Surrogate-model predictions

ZnO, Cu substituting for Zn paired with Sc substituting for Zn / ML-estimated HSE06 / binding energy (Cu_Zn⁰ + Sc_Zn⁺¹ ⇌ (Cu_Zn–Sc_Zn)⁺¹, isolated defects minus complex): 0.1 eV
monoclinic ZrO2, Al substituting for Zr paired with Li substituting for Zr / ML-HSE06 / binding energy (Al_Zr⁻¹ + Li_Zr⁻³ ⇌ (Al_Zr–Li_Zr)⁻⁴, isolated defects minus complex): -0.09 eV